Machine-learning estimates, not calculations

{"formula": "monoclinic HfO2", "sg": "P21/c, #14", "case": "boron dopant on a hafnium site adjacent to a beryllium dopant on a hafnium site", "xc": "ML-HSE06", "pair binding energy (energy cost of separating the pair) for Fermi level at the host's own trapped hole's level [eV]": 1.11}
{"formula": "alpha-quartz SiO2", "sg": "P3221, #154", "case": "fluorine dopant on an oxygen site adjacent to lithium at an interstitial site", "xc": "ML-predicted HSE06", "pair binding energy (energy cost of separating the pair) for F_O (q = -1) + Li_i (q = +1) ⇌ (F_O-Li_i) (q = 0) [eV]": 1.76}